Machine-learning estimates for known or invented materials

MnCr3P6As2O24 in P1, #1 was studied in ML-r²SCAN+U, where its hole mass equals 17.6 m_e.
Within ML-r²SCAN+rVV10, NaGeSi2BO8 in P-1, #2 is found to have a shear modulus of 48.2 GPa.
Ti12CoIn3 (001) in P4/mmm, #123 was studied in ML-r2SCAN, where its surface energy equals 1.68 J/m2.
Sr5Y2GeO10 in P-42c, #112 was studied in ML-r2SCAN, where its shear modulus equals 52 GPa.
Within ML-r²SCAN+U+rVV10, Ni(MnH3O2N2)2·2H2O in C2/c, #15 is found to have an estimated band gap of 1.96 eV.
Rh2MnAl in I4/mmm, #139 was studied in ML-PBEsol, where its estimated band gap equals 0.00 eV.
Sc3InTe6 (3-1-21) in R3, #146 was studied in ML-r2SCAN, where its surface energy equals 0.33 J/m2.
Li2Ge2Te3O10 in P-62c, #190 was studied in ML-r2SCAN, where its shear modulus equals 25.1 GPa.
amorphous As60Ti40 oxide was studied in ML-HSE06 (remark: a learned potential made the glass), where its estimated gap with tail states equals 4.22 eV.
a-Te0.73Nb0.27O2.135 was studied in ML-r2SCAN (remark: a learned potential made the glass), where its static dielectric constant equals 26.2.
ZnSiTeO6 in P4_2nm, #102 was studied in ML-r2SCAN (remark: without LO-TO splitting), where its top optical phonon equals 858 cm-1.
AgAlSeS in Cc, #9 was studied in ML-r²SCANh, where its estimated band gap equals 2.78 eV.
Within an ML model of a dielectric-dependent hybrid + spin-orbit coupling, the β-Al0.25In0.5Ga1.25O3/β-In0.5Ga1.5O3 heterojunction, strained to β-Al0.75In0.5Ga0.75O3 (001) (remark: this method failed a lab check) is found to have a hole barrier from the first layer into the second of 0.06 eV.
HfC4Mn5 in P4/mmm, #123 was studied in ML-r2SCAN, where its estimated band gap equals 0.00 eV.
The (100) surface of Pd2Au2MoTe5 in P1 was studied in ML-r²SCAN+rVV10, where its work function equals 4.86 eV.
Within ML-HSE06 + spin-orbit coupling, the In0.1875Ga0.8125Sb/In0.5625Ga0.4375P0.375Sb0.625 heterojunction, strained to In0.25Al0.75As (001) (remark: this method failed a lab check) is found to have an electron barrier from the first layer into the second of -0.14 eV.
Mg13Be2ZnCd3Te19 in P1, #1 was studied in ML-r²SCAN+rVV10, where its bulk modulus equals 41.1 GPa.
Sulfur vacancy migration in MnScInS4 in Imma, #74 (ion charge: -2, path: the easiest) was studied in ML-r²SCAN+rVV10 on a learned potential's paths, where its migration barrier equals 0.88 eV.
a-Ge14Se77Si9 was studied in an ML model of a learned potential, where its density equals 3.70 g/cm³.
Within ML-HSE06, a substitutional niobium impurity at the tin site in SnS in Pnma, #62 (remark: further charges may be stable) is found to have a transition level above valence band (+1/0) of 0.57 eV.
Within ML-r²SCAN+U, Bi2MgVO6 in P2_1/c, #14 is found to have an estimated band gap of 1.13 eV.
a-Si0.56Al0.44OxNy (N/(N+O) = 0.2) was studied in ML-r2SCAN (remark: a learned potential made the glass), where its formation energy equals -2.56 eV/atom.
Co23Ni43P34 metallic glass was studied in ML-r2SCAN (remark: a learned potential made the glass), where its formation energy equals -0.37 eV/atom.
Within ML-r2SCAN, TiMg3B4 in Pmm2, #25 is found to have a shear modulus of 81 GPa.
Within ML-HSE06 + spin-orbit coupling, the MgTe/Cd0.9375Mg0.0625Te heterojunction, strained to CdTe (001) (remark: this method failed a lab check) is found to have a hole barrier from the first layer into the second of -0.62 eV.
Within ML-r²SCAN+rVV10, the VSe2–1L ZrS2 interface is found to have a unrelaxed work of separation of 0.26 J/m².
Within an ML model of a dielectric-dependent hybrid + spin-orbit coupling, the SrGeO3/Ba0.5Pb0.5ZrO3 heterojunction, strained to La0.5Bi0.5In0.5Y0.5O3 (001) (remark: this method failed a lab check) is found to have an electron barrier from the first layer into the second of 2.63 eV.
Within ML-r2SCAN, Rb2Sn3S4 in Fmmm, #69 is found to have an electronic permittivity by r2SCAN of 5.68.
Within ML-r2SCAN, Lu3Fe2Ge7 in Pmm2 is found to have an energy of formation of -0.41 eV/atom.
The (111) surface of Cs6BaF8 in Fm-3m was studied in ML-r2SCAN, where its surface energy equals 0.20 J/m2.
C12H8N2O4S2 in C2/c, #15 was studied in ML-r2SCAN, where its mean electron mass equals 5.0 m_e.
As2SO6 in bilayer form was studied in ML-r²SCAN+rVV10 (remark: this method failed a lab check), where its work of separation equals 0.315 J/m².